ML estimates for known or invented materials:

Crystal  System  Theory  Solution energy relative to the elemental solute [eV]
omega-phase titanium  isolated Sr solute atom  ML-r2SCAN meta-GGA  3.41